Predictions of a model fitted to DFT for possibly hypothetical materials.

We ran ML-r2SCAN+rVV10 on Mg3ZnO4 in Cm, monoclinic and found that its low-frequency dielectric constant is 6.47.

When Rb3Ca3Mo2N9O24 in P21/c, monoclinic is calculated with ML-r2SCAN, the low-frequency dielectric constant is 6.46.

When Sr2InS4 in P-1, triclinic is calculated with ML-r2SCAN and r2SCAN+rVV10, the low-frequency dielectric constant is 10.8.

We ran ML-r2SCAN and HSE06 on BeV2O6 in I41/acd, tetragonal and found that its low-frequency dielectric constant is 6.6.

We ran ML-r2SCAN on Th11In2H8N14 in P4/ncc, tetragonal and found that its low-frequency dielectric constant is 31.8.

We ran ML-r2SCANh on strontium molybdate in I41/a, tetragonal and found that its low-frequency dielectric constant is 9.2.

We ran ML-r2SCAN+rVV10 on Mg4CdTe5 in R3m, rhombohedral and found that its low-frequency dielectric constant is 7.9.

We ran ML-r2SCAN+U and HSE06 on Ag2SrScF7 in Imm2, orthorhombic and found that its low-frequency dielectric constant is 10.9.

We ran ML-r2SCAN on LiScRhSb in F-43m, cubic and found that its low-frequency dielectric constant is 27.7.

We ran ML-r2SCAN on Ba2SmAg5S6 in C2/m, monoclinic and found that its low-frequency dielectric constant is 15.5.

When ErCo(CN)6 in P63/mmc, hexagonal is calculated with ML-r2SCAN, the low-frequency dielectric constant is 4.35.

When strontium peroxide in Pna21, orthorhombic is calculated with ML-r2SCAN, the low-frequency dielectric constant is 9.0.

When LaZrSbO6 in P-31c is calculated with ML-r2SCAN, the low-frequency dielectric constant is 17.8.

When Ga24ZrSi5O48 in P2/m is calculated with ML-r2SCAN, the low-frequency dielectric constant is 11.1.

When Pt2Sn2SeS in P21 is calculated with ML-r2SCAN and r2SCAN+rVV10, the low-frequency dielectric constant is 26.3.

We ran ML-PBEsol+U on Cd3As2O7 in Imma, orthorhombic and found that its low-frequency dielectric constant is 12.1.

When BaB12H12 in P31c is calculated with ML-r2SCAN, the low-frequency dielectric constant is 4.45.

We ran ML-r2SCAN on CaIn2P2 in P63/mmc, hexagonal and found that its low-frequency dielectric constant is 17.0.

We ran ML-r2SCAN+U and HSE06 on Ti3GeO7 in P21/m, monoclinic and found that its low-frequency dielectric constant is 42.5.

When Tb2Hg7As14O45 in Pnnm, orthorhombic is calculated with ML-r2SCAN, the low-frequency dielectric constant is 10.9.

We ran ML-r2SCANh on Bi2CuO4 in I4/mmm and found that its low-frequency dielectric constant is 49.0.

We ran ML-r2SCAN on ZnSiSO6 in P-31c and found that its low-frequency dielectric constant is 11.5.

We ran ML-r2SCAN on potassium calcium fluoride in Pnma, orthorhombic and found that its low-frequency dielectric constant is 8.0.

We ran ML-r2SCAN on La3BiO6 in P21/c, monoclinic and found that its low-frequency dielectric constant is 37.3.